Surrogate-model predictions

Crystal; Space group; Case; Functional; Remark; Acceptor ionization energy (0/-) [eV]
o-HfO2; Pca2_1; (Ni_i–Sr_Hf) defect complex; surrogate DFT-HSE06; shallow levels aren't counted; 2.78